| crystal | symmetry | functional | phonon-limited resistivity at 300 K [μΩ cm] |
|---|---|---|---|
| YPt2Si | P63/mmc | ML-DFT (r2SCAN) | 18.6 |
| ErO2In | P2 | ML-DFT (r2SCAN) | 27.8 |
| Hf4BCS2 | P2/m | ML-PBEsol with spin–orbit coupling | 21.9 |
| Lu3S4 | C2/m | ML-DFT (PBEsol) | 29.3 |
| YPdPb | P-62m | ML-DFT (r2SCAN) | 40.2 |
| BaPt3Ag2 | P6/mmm | ML-DFT (r2SCAN) | 18.5 |
| Co5SnTe2 | I4/mmm | ML-DFT (r2SCAN) | 49 |
| Hf3BOTe | Pmma | ML-DFT (PBEsol) | 38.6 |
| HfPd2Au3 | P4/mmm | ML-DFT (r2SCAN) | 17.7 |
| Sr5Al3Zn5Cu5Sb2 | R3m | ML-DFT (r2SCAN) | 36.2 |
| Nb2SiCAs2 | Pnnm | ML-DFT (r2SCAN) | 30.6 |
| Ti3AsSe2 | P-62m | ML-DFT (r2SCAN) | 53 |